{"formula": "Y5RuIr2", "sg": "Pbam", "xc": "ML-r2SCAN", "interband ε2 (1.25 eV)": 28}